CaSnO$_3$/La$_{0.5}$Bi$_{0.5}$Al$_{0.25}$Sc$_{0.75}$O$_3$, (001) orientation, at the in-plane lattice constant of LaScO$_3$ / an ML model of a dielectric-dependent hybrid+SOC (remark: this method failed a lab check) / valence-band offset (CaSnO$_3$ minus La$_{0.5}$Bi$_{0.5}$Al$_{0.25}$Sc$_{0.75}$O$_3$) -1.42 eV
AlInS$_3$ (R$\bar{3}$), substitutional magnesium impurity at the indium site (MgIn) / ML-DD-RSH-CAM (remark: further charges may be stable) / E(0/+) - E$_{VBM}$ 0.39 eV
InPtF$_6$ (C2/m) / ML-r2SCAN+rVV10 / CBM effective mass 3.7 mₑ
Nb(110) on Ca-ended CaZrO3(010) (orthorhombic perovskite structure) / ML-r2SCAN+rVV10 with HSE06 band edges / electron Schottky barrier 1.01 eV
gadolinium scandate (R3) / ML-r2SCANh (remark: without LO-TO splitting) / ω$_{max}$(Γ) 637 cm⁻¹
RuTc$_5$Sb (P2$_1$/m) / ML-r2SCAN / unscreened plasma frequency 3.85 eV
ML ZrSe$_2$ on a Ti(11$\bar{2}$0) electrode / ML-r2SCAN+rVV10 with HSE06 band edges (remark: this method failed a lab check) / electron Schottky barrier 0.53 eV
NbTl$_2$CsO$_4$ (I$\bar{4}$2m) / ML-r2SCAN+rVV10 / m$_h$ 1.21 mₑ
gallium-antimony-selenium-sulfur glass (5 at.% Ga, 9 at.% Sb, 77 at.% Se and 9 at.% S) / ML-r2SCAN+D3 (remark: a learned potential made the glass) / formation energy E$_f$ -0.03 eV/atom
CaSnO3/Sr0.5Ca0.5SnO3 on SrTiO3(001) / an ML model of a dielectric-dependent hybrid+SOC (remark: this method failed a lab check) / valence-band offset (CaSnO$_3$ minus Sr$_{0.5}$Ca$_{0.5}$SnO$_3$) -0.04 eV
Ge/B-doped SiO$_2$ glass (17 cation % Ge and 4 cation % B) / ML-r2SCAN (remark: a learned potential made the glass) / low-frequency dielectric constant 4.03
AgTh$_5$OSb$_2$ (Cmcm) / ML-r2SCAN / electron-phonon resistivity at 300 K 76 uOhm cm
ZnTa$_3$ (Pm$\bar{3}$n), (221) surface plane / ML-r2SCAN / surface energy per unit area 2.38 J m-2
ZrScLiS$_4$ (Imma) / ML-r2SCAN / G 27.2 GPa
Hf$_2$PSe$_2$ bilayer / ML-r2SCAN+rVV10 (remark: this method failed a lab check) / ideal work of separation 0.340 J m-2
amorphous Ga92H8 oxide / ML-r2SCAN+rVV10 (remark: a learned potential made the glass) / density 5.14 g/cm³
germanium-phosphorus-tellurium glass (21 at.% Ge, 34 at.% P and 45 at.% Te) / ML-r2SCAN with HSE06's shift (remark: a learned potential made the glass; this method failed a lab check) / estimated Tauc bandgap E$_g$ 0.54 eV
CaTi(PO4)2 (C2/m) / ML-r2SCAN (remark: without LO-TO splitting) / ω$_{max}$(Γ) 1200 cm⁻¹
In-Sn-Zr-O glass (cation ratio In:Sn:Zr = 63:25:12) / ML-r2SCAN+rVV10 (remark: a learned potential made the glass) / density 6.61 g/cm³
Hg$_7$Al$_{14}$Cs$_2$S$_{15}$ (R$\bar{3}$m) / ML-r2SCAN+D4 / incompressibility 28.1 GPa
Bi$_3$BaO$_4$SeBr (P4/nmm) / ML-r2SCAN, with HSE06's ε∞ / static dielectric constant 53.4
NbMg$_3$HfN$_5$ (R$\bar{3}$m) / ML-HSEsol / formation energy per atom -1.28 eV/atom
CaP2Si4O14 (P21) / ML-r2SCAN / estimated band gap 5.91 eV
Hf$_3$LiO (Cmcm), neutral oxygen-site vacancy (VO), O-rich conditions / ML-r2SCAN / formation enthalpy 6.21 eV
In$_6$Pt$_4$Ca (P$\bar{6}$m2), neutral calcium-site vacancy (VCa), Ca-rich conditions / ML-r2SCAN / formation enthalpy 2.86 eV
Sc2AlCu2SnAu5 (Pnnm) / ML-r2SCAN / unscreened plasma frequency 4.34 eV
IrCd on amorphous HfSiO4 / ML-r2SCAN (remark: a learned potential made the glass; this method failed a lab check) / gate electrode EWF 4.10 eV
Al$_{0.0625}$Ga$_{0.9375}$As$_{0.5625}$Sb$_{0.4375}$/CdSe, (110) orientation, at the in-plane lattice constant of CdS$_{0.125}$Se$_{0.875}$ / ML-HSE06+SOC (remark: this method failed a lab check) / valence-band offset (Al$_{0.0625}$Ga$_{0.9375}$As$_{0.5625}$Sb$_{0.4375}$ minus CdSe) 1.24 eV
BaMgAu2Sn (I-4m2), (001) surface / ML-r2SCAN / E$_{vac}$ − E$_F$ 1.98 eV
C$_{34}$H$_{20}$CaO$_8$ (P$\bar{1}$), calcium-site vacancy (VCa) / ML-HSE06 (remark: further charges may be stable) / E(−/0) - E$_{VBM}$ 1.19 eV
Bi$_4$In$_3$ (C2/m) / ML-r2SCAN / estimated band gap 0.00 eV
amorphous SiO$_2$/HfO$_2$ with a dipole layer of Ag oxide (10.9×10¹⁴ cations/cm²) / ML-r2SCAN (remark: a learned potential made the glass; this method failed a lab check; the HfO2 is largely crystalline) / threshold voltage shift -0.945 V